Approximate values: calculated results with some random noise added.

Our approximate r²SCAN+rVV10 with HSE06 band edges estimate of the valence offset (film less substrate) for CoF$_2$(100) [P4$_2$/mnm] grown on KH(110) [Fm$\bar{3}$m] is about -0.98 eV.
Approximate r²SCAN+rVV10 with HSE06 band edges puts the valence offset (film less substrate) for Ca$_3$SnO(110) [Pm$\bar{3}$m] grown on KErS$_2$(10$\bar{1}$4) [R$\bar{3}$m] (remark: 4f levels left out) at 3.76 eV.
Based on approximate r²SCAN+rVV10 with HSE06 band edges, the valence offset (film less substrate) for CdTe(110) [F$\bar{4}$3m] grown on ThNiSn(110) [F$\bar{4}$3m] is estimated at about -0.72 eV.
The predicted valence offset (film less substrate) for I4/mmm Ba3In2O6(001) on P42/mnm GeO2(100), using approximate r²SCAN+rVV10 with HSE06 band edges, is 0.4 eV.
Within approximate r²SCAN+rVV10 with HSE06 band edges, the valence offset (film less substrate) for As$_2$Te$_3$(201) [C2/m] grown on InAs(110) [F$\bar{4}$3m] comes to about -0.6 eV.
If approximate r²SCAN+rVV10 with HSE06 band edges is used for Ba$_2$OTe(001) [P4/nmm] grown on ZrOS(100) [P2$_1$3], the resulting valence offset (film less substrate) is about 0.0 eV.
Q: What is the approximate r²SCAN+rVV10 with HSE06 band edges valence offset (film less substrate) for GeTe(11$\bar{2}$0) [R3m] grown on CuGaTe$_2$(110) [I$\bar{4}$2d]? A: about 0.57 eV.
Using approximate r²SCAN+rVV10 with HSE06 band edges, we find that the valence offset (film less substrate) for ZrCoBi(110) [F$\bar{4}$3m] grown on Rb$_2$S(110) [Fm$\bar{3}$m] is 1.85 eV.
Entry for LuN(100) [Fm$\bar{3}$m] grown on La$_2$O$_3$(0001) [P$\bar{3}$m1]: approximate r²SCAN+rVV10 with HSE06 band edges valence offset (film less substrate) = about 2.46 eV.
[approximate r²SCAN+rVV10 with HSE06 band edges] The valence offset (film less substrate) for PbO(100) [Pbcm] grown on KLaTe$_2$(0001) [R$\bar{3}$m] is -2.13 eV.
System: I-42d ZnGeP2(100) on I4/mmm Ba4Sb2O(001); functional: approximate r²SCAN+rVV10 with HSE06 band edges; valence offset (film less substrate): 0.28 eV.
Approximate r²SCAN+rVV10 with HSE06 band edges | BaCu$_2$O$_2$(001) [I4$_1$/amd] grown on CuAlO$_2$(01$\bar{1}$2) [R$\bar{3}$m] | valence offset (film less substrate) | -0.59 eV
The value we adopt for the approximate r²SCAN+rVV10 with HSE06 band edges valence offset (film less substrate) of ZnTe(110) [F$\bar{4}$3m] grown on BN(110) [F$\bar{4}$3m] is about 2.30 eV.
If approximate r²SCAN+rVV10 with HSE06 band edges is used for Rb$_2$O(110) [Fm$\bar{3}$m] grown on ScAlN$_2$(110) [Pmc2$_1$] [wurtzite (10-10)], the resulting valence offset (film less substrate) is about -0.63 eV.
Question: For SnO$_2$(100) [P4$_2$/mnm] grown on Ca$_2$Sn(100) [Pnma], what is the valence offset (film less substrate) in approximate r²SCAN+rVV10 with HSE06 band edges? Answer: about -3.2 eV.
If you need the valence offset (film less substrate) for 4H SiC(11$\bar{2}$0) grown on BeAl$_2$O$_4$(101) [Pnma], approximate r²SCAN+rVV10 with HSE06 band edges gives about 2.06 eV.
The valence offset (film less substrate) that approximate r²SCAN+rVV10 with HSE06 band edges assigns to P21 Te2O5(001) on Cmc21 Si2N2O(110) is about -0.41 eV.
